Surrogate-model predictions

As2S3 (010)/Sr3GeO (100) interface by ML-estimated r²SCAN+rVV10 => work of separation 1.27 J/m²